Surrogate-model predictions

{"compound": "monoclinic ZrO2", "system": "B hopping between interstitial positions, q=-1", "method": "ML-DFT (r2SCAN)", "migration barrier [eV]": 1.68}
{"compound": "monoclinic HfO2", "system": "Fe–vacancy pair moving on the Hf sublattice, q=-3", "method": "ML-DFT (r2SCAN)", "migration barrier [eV]": 3.04}
{"compound": "4H-SiC", "system": "W hopping between interstitial positions, q=+1", "method": "ML-hybrid DFT (HSE06)", "migration barrier [eV]": 2.6}
{"compound": "zircon-type HfSiO4", "system": "As hopping between interstitial positions, q=+1", "method": "ML-predicted hybrid DFT (HSE06)", "migration barrier [eV]": 0.68}
{"compound": "wurtzite ZnO", "system": "Pt hopping between interstitial positions, q=+3", "method": "estimated DFT (r2SCAN)", "migration barrier [eV]": 1.16}
{"compound": "GaAs", "space_group": "F-43m", "system": "Te migration by the interstitial mechanism, zinc-blende, charge +2", "method": "estimated hybrid DFT (HSE06)", "migration barrier [eV]": 1.34}
{"compound": "bixbyite In2O3", "system": "N hopping between interstitial positions, q=-1", "method": "estimated DFT (r2SCAN)", "migration barrier [eV]": 1.68}
{"compound": "LaAlO3", "space_group": "R-3c", "system": "Sb migration by the interstitial mechanism, rhombohedral, charge -1", "method": "surrogate DFT (r2SCAN)", "migration barrier [eV]": 0.87}